Machine-learning estimates for materials that may not exist (not first-principles results)

With ML-r2SCAN meta-GGA, we obtain for CdAl2Se4 [I-4] a static dielectric constant κ of 8.4.
With ML-r2SCAN meta-GGA, we obtain for Mo$_2$MgBaO$_8$ [P$\bar{3}$, trigonal] a bulk modulus K of 32.5 GPa.
Calculations on amorphous Hf47Al42Zr11 oxynitride with 41% N with ML-r2SCAN+rVV10 (remark: a learned potential made the glass) yield a mass per unit volume of 7.07 g/cm3.
With ML-r2SCAN+rVV10, we obtain for Al$_3$Sc (111) on top of La$_2$SiO$_5$ (100) (X1 oxyorthosilicate structure) (remark: this method failed a lab check) a reversible work per unit area to separate the interface into two free surfaces of 1.05 J/m2.
With ML-HSE06 hybrid DFT, we obtain for Sr$_5$O$_{10}$As$_2$ [P2$_1$, monoclinic] an E$_f$ of -2.42 eV/atom.
With ML-r2SCAN+rVV10, we obtain for monolayer α-In2Se3 (octahedral In down) on W(100) a work of adhesion W$_{adh}$ for rigid separation of 5.52 J/m2.
Calculations on Al15Si3P11 [Pmm2] with ML-r2SCAN meta-GGA yield an estimated band gap of 0.55 eV.
Calculations on a hexagonal Tm (0001) contact on orthorhombic ZnSb (001) with ML-r2SCAN+rVV10 with HSE06 band edges (remark: this method failed a lab check; 4f levels left out) yield a Schottky barrier height for electrons of 0.44 eV.
Calculations on Ba3Sc2InO9 [P4332] with ML-r2SCAN meta-GGA yield an estimated band gap of 0.00 eV.
With ML-r2SCAN with HSE06 band edges, we obtain for S vacancy in Mg15PtS16 [Im-3m] (remark: further charges may be stable) a donor level (+1/0) above E$_v$ of 1.48 eV.
With ML-r2SCAN+rVV10, we obtain for amorphous SiO$_2$-K$_2$O-BaO-La$_2$O$_3$ (molar ratio 78.2:6.1:10.1:5.6) (remark: a learned potential made the glass) a formation energy relative to the pure elements of -3.08 eV/atom.
With ML-HSE06 + spin-orbit coupling, we obtain for the InGaSb (In content 50%)–InAlAs (In content 43.75%) heterointerface, (110) orientation, at the in-plane lattice constant of AlP$_{0.125}$Sb$_{0.875}$ (remark: this method failed a lab check) a conduction band step from In$_{0.5}$Ga$_{0.5}$Sb to In$_{0.4375}$Al$_{0.5625}$As of -0.33 eV.